Q: What does ML-DFT (r2SCAN) give for Ta3Ti3Mn2Ni2W70 (space group Pm)?
A: The estimated band gap is 0.0 eV.